Machine-learning estimates, not calculations

When LiRhO2(10-14) [R-3m] deposited on Lu2Si2O7(010) [C2/m] is calculated with surrogate r²SCAN+rVV10, the interfacial work of separation is 1.39 J/m².
When BaMoO4(101) [I41/a] deposited on KYS2(0001) [R-3m] is calculated with surrogate r²SCAN+rVV10, the interfacial work of separation is 0.9 J/m².
When Dy(10-10) [P63/mmc] deposited on TiO2(100) [P42/mnm] is calculated with surrogate r²SCAN+rVV10 (remark: this method failed a lab check: work of separation), the interfacial work of separation is 2.66 J/m².
We ran surrogate r²SCAN+rVV10 on Cr3C(001) [Pnma] deposited on Ta(100) [Im-3m] and found that its interfacial work of separation is 5.26 J/m².